These calculated values have been blurred a little, so none is exact

formula	space group	system	theory	result
sapphire (aluminum(III) oxide)	-	Zn_Al-Y_Al complex	approximate DFT-HSE06	Eb for (Y_Al-Zn_Al)⁺¹ from Y_Al⁰ + Zn_Al⁺¹ (> 0 is attractive) 0.21 eV
HfZrO4	Pc	La on Hf's site next to Ta on Hf's site, an ordered alloy	approximate DFT-HSE06	Eb for (La_Hf-Ta_Hf)⁰ from La_Hf⁻¹ + Ta_Hf⁺¹ (> 0 is attractive) 0.62 eV